ML-DFT (r2SCAN) predicts that H-terminated diamond(001) covered by AuGa2 has an interface energy of 0.91 J m⁻².
ML-DFT (r2SCAN) predicts that Ge(111) covered by LaSi has an interface energy of -0.30 J m⁻².
ML-DFT (r2SCAN) predicts that AuGa2 on ZnO(000-1) has an interface energy of 0.69 J m⁻².
ML-DFT (r2SCAN) gives CdZnTe2(110) covered by V2AlC an interface energy of 0.91 J m⁻².